Machine-learning estimates, not calculations

At the surrogate DFT-HSE06 level, a P-on-Si substitution neighboring a B-on-Si substitution in zinc-blende SiGe (alloy with ordered site occupancy) shows an association energy (positive = bound) for Fermi energy at the valence band edge of 0.28 eV. According to estimated DFT-HSE06, a Ti-on-C substitution neighboring a C antisite on the Si site in 4H-SiC has an association energy (positive = bound) for C_{Si}⁰ + Ti_{C}⁺ ⇌ (C_{Si}–Ti_{C})⁺ of 2.14 eV. According to estimated DFT-HSE06, interstitial C next to interstitial O in beta-Si3N4 in P63/m has an association energy (positive = bound) for Cᵢ⁰ + Oᵢ²⁻ ⇌ (Cᵢ–Oᵢ)²⁻ of 1.57 eV. According to ML-estimated DFT-HSE06, a Mg-on-B substitution neighboring a La-on-B substitution in cubic BAs has an association energy (positive = bound) for La_{B}⁰ + Mg_{B}⁻ + h⁺ ⇌ (La_{B}–Mg_{B})⁰ of 0.34 eV. According to surrogate DFT-HSE06, Fe on Be's site next to Fe on Be's site in wurtzite BeO in P63mc has an association energy (positive = bound) for neutral pair from neutral constituents of 0.46 eV. At the surrogate DFT-HSE06 level, a Na interstitial neighboring a Si-on-Hf substitution in m-HfO₂ shows an association energy (positive = bound) for neutral pair from neutral constituents of 1.87 eV. At the surrogate DFT-HSE06 level, a N-on-O substitution neighboring a Mg-on-Sn substitution in rutile SnO₂ shows an association energy (positive = bound) for Mg_{Sn}⁺ + N_{O}⁴⁺ ⇌ (Mg_{Sn}–N_{O})⁵⁺ of 3.57 eV. At the surrogate DFT-HSE06 level, a Si-on-Hf substitution neighboring a Ga-on-Zr substitution in HfZrO₄ in Pc (alloy with ordered site occupancy) shows an association energy (positive = bound) for Fermi energy at mid-gap of 0.5 eV. At the surrogate DFT-HSE06 level, a Cr interstitial neighboring Bi on a lattice site in Ge shows an association energy (positive = bound) for Bi_{Ge}⁺ + Crᵢ⁺ ⇌ (Bi_{Ge}–Crᵢ)²⁺ of -0.15 eV. At the surrogate DFT-HSE06 level, La on Al's site next to Li on Al's site in alpha-Al2O3 in R-3c shows an association energy (positive = bound) for La_{Al}⁰ + Li_{Al}⁰ ⇌ (La_{Al}–Li_{Al})⁰ of 1.46 eV. According to surrogate DFT-HSE06, an Y-on-Zr substitution neighboring a Re-on-Zr substitution in monoclinic ZrO₂ has an association energy (positive = bound) for Re_{Zr}²⁺ + Y_{Zr}⁻ ⇌ (Re_{Zr}–Y_{Zr})⁺ of 0.53 eV. According to ML-estimated DFT-HSE06, Nb on Si's site next to interstitial C in alpha-quartz SiO2 in P3221 has an association energy (positive = bound) for Nb_{Si}⁺ + Cᵢ⁺ ⇌ (Nb_{Si}–Cᵢ)²⁺ of -0.52 eV. According to ML-predicted DFT-HSE06, a Ga-on-P substitution neighboring a Ca-on-In substitution in InP has an association energy (positive = bound) for Ca_{In}⁻ + Ga_{P}⁰ ⇌ (Ca_{In}–Ga_{P})⁻ of 0.19 eV. According to estimated DFT-HSE06, a C interstitial neighboring a La-on-Mo substitution in molybdenite (MoS₂) in P6₃/mmc has an association energy (positive = bound) for La_{Mo}⁻ + Cᵢ⁺ ⇌ (La_{Mo}–Cᵢ)⁰ of 0.97 eV. At the estimated DFT-HSE06 level, Se on O's site next to interstitial Li in bixbyite In2O3 in Ia-3 shows an association energy (positive = bound) for neutral pair from neutral constituents of 0.1 eV. At the ML-DFT-HSE06 level, a Zr-on-Ga substitution neighboring a Ba-on-Ga substitution in GaN shows an association energy (positive = bound) for Ba_{Ga}⁰ + Zr_{Ga}⁺ ⇌ (Ba_{Ga}–Zr_{Ga})⁺ of 0.27 eV.